{"compound": "triclinic Cs4 Ge1 P9 Si10 Sn1 (100)", "space_group": "P-1", "method": "ML-r2SCAN+rVV10", "IP [eV]": 2.98}
{"compound": "NbSn2Pt", "space_group": "Pm", "method": "ML-r2SCAN meta-GGA", "heat of formation [eV atom⁻¹]": -0.34}
{"compound": "orthorhombic Mn1 O1 Pr1", "space_group": "Imm2", "method": "ML-r2SCAN meta-GGA", "B0 [GPa]": 93}
{"compound": "cubic Ni7 Te1 (111)", "space_group": "Fm-3m", "method": "ML-r2SCAN+rVV10", "surface energy σ [J/m²]": 1.50}